# Output of a DFT surrogate (not first-principles results)

Crystal	Symmetry	Case	Functional	Remark	Result
Sr$_{2}$Rh$_{5}$AlB$_{2}$	P4/mbm	point defect V$_\text{Al}$ (q = 0), aluminum-rich environment	ML-DFT (r2SCAN)	-	formation enthalpy 3.3 eV
LaGaO3	Pnma	Mg on Ga's site, in the growth that favours it most	ML-r²SCAN with HSE06 band edges	further charges may be stable	formation energy ΔE$_{f}$ with the Fermi level at the center of the bandgap -0.6 eV
amorphous Al$_{2}$O$_{3}$ covered by crystalline HfZrC$_{2}$, with 2 interfacial O atoms per nm²	-	-	ML-DFT (r2SCAN)	a learned potential made the glass; this method failed a lab check	metal gate effective work function 3.7 eV
HfScTi$_{3}$P$_{5}$	R$\bar{3}$m	-	ML-r²SCAN+rVV10	-	estimated energy gap 0.0 eV
Ge2Ni2Sm	#129	(1 1 2) facet	ML-RPBE	-	RPBE ΔE$_{ads}$(*O) -0.5 eV
Ag$_{2}$Ga$_{2}$TeS$_{3}$	C2	point defect V$_\text{Te}$, defect formation energy minimized over growth conditions	ML-r²SCAN with HSE06 band edges	further charges may be stable	formation energy ΔE$_{f}$ with the Fermi level at the center of the bandgap 1.9 eV
Hg14H11ErN2O11	P-1	-	ML-r²SCAN+rVV10	-	CBM effective mass 0.6 mₑ
a-B$_{65}$Te$_{15}$Se$_{20}$	-	-	ML-r²SCAN+rVV10	a learned potential made the glass	ρ 4.4 g cm⁻³
HgY2Se4	Fd-3m	-	ML-DFT (r2SCAN)	-	static dielectric constant κ 19
CrPbF8	Cmcm	-	ML-r²SCAN+U+rVV10	-	E$_{f}$ -2.4 eV/atom
Cu$_{2}$HfTe$_{2}$S	C2/m	-	ML-DFT (r2SCAN)	-	bulk modulus B 46 GPa
monolayer ZrNCl on TiS2	-	-	ML-r²SCAN+rVV10	-	unrelaxed work of adhesion 0.2 J/m2
Bi$_{2}$Cu$_{5}$La$_{4}$O$_{14}$	P$\bar{1}$	T/K = 300	ML-DFT (r2SCAN)	-	κ$_{L}$ (isotopically pure) 2.0 W m⁻¹ K⁻¹
PdCu/CdZnTe$_{2}$ (110)	-	-	ML-DFT (r2SCAN)	-	interface energy E$_{int}$ 0.4 J/m2
2L-Zn$_{2}$In$_{2}$S$_{5}$	-	-	ML-r²SCAN+rVV10	this method failed a lab check	reversible work of separation per unit interface area 0.52 J/m2
amorphous 60HfO$_{2}$·31WO$_{3}$·9SnO$_{2}$	-	-	ML-r²SCAN+rVV10	a learned potential made the glass	tensile modulus 90 GPa